# A fitted model's guesses for possibly hypothetical materials (not first-principles results)

When Ag3TeS3I (space group P63/mmc) is calculated with ML-r²SCAN+rVV10, the m_e* (∥ ab) is 0.37 m_e.

When Na2O2 (space group R3m) is calculated with ML-r2SCAN meta-GGA, the m_e* (∥ ab) is 1.03 m_e.

When SnVO4 (space group I41md) is calculated with ML-r²SCAN+U, the m_e* (∥ ab) is 4.2 m_e.

We ran ML-r²SCAN+rVV10 on RbNaGeBr4 (space group I4mm) and found that its m_e* (∥ ab) is 0.169 m_e.

When CaMn8Cd3O12 (space group R3m) is calculated with ML-r²SCAN+U, the m_e* (∥ ab) is 0.30 m_e.

When Zn2CuO2Cl2 (space group R-3m) is calculated with ML-r²SCAN+rVV10, the m_e* (∥ ab) is 4.1 m_e.

When Ti4Sn(AsO4)6 (space group R-3) is calculated with ML-r2SCAN meta-GGA, the m_e* (∥ ab) is 11.3 m_e.

When Ba3LuRu2O9 (space group P63/m) is calculated with ML-r2SCAN meta-GGA, the m_e* (∥ ab) is 8.4 m_e.

When Dy3NiGaSe7 (space group P63) is calculated with ML-r2SCAN meta-GGA, the m_e* (∥ ab) is 7.1 m_e.

We ran ML-r2SCAN meta-GGA on YMgCuAs2 (space group P3m1) and found that its m_e* (∥ ab) is 0.44 m_e.

When CsRb2O(OH) (space group I4mm) is calculated with ML-r2SCAN meta-GGA, the m_e* (∥ ab) is 0.43 m_e.

When Sr3ErRu2O9 (space group P63/mmc) is calculated with ML-r2SCAN meta-GGA, the m_e* (∥ ab) is 5.7 m_e.

When Ca3B2O6 (space group I4/mmm) is calculated with ML-r2SCAN meta-GGA, the m_e* (∥ ab) is 0.69 m_e.

When ordered CaTe0.5Se0.5 (space group R-3m) is calculated with ML-r²SCAN+rVV10, the m_e* (∥ ab) is 0.38 m_e.

When NaLaTe2 (space group R-3m) is calculated with ML-r²SCAN+rVV10, the m_e* (∥ ab) is 0.47 m_e.

We ran ML-r²SCAN+U on BaMo(SbO4)2 (space group P-3) and found that its m_e* (∥ ab) is 4.4 m_e.